| compound | space group | theory | remark | amorphous limit of the lattice thermal conductivity [W/m·K] |
|---|---|---|---|---|
| CuHVO4 | R-3, No. 148 | ML-r2SCAN | - | 1.18 |
| Sc3Ni3Ge2As | P-62m | ML-r2SCAN | probably metallic, and in good metals electrons carry most of the heat | 1.14 |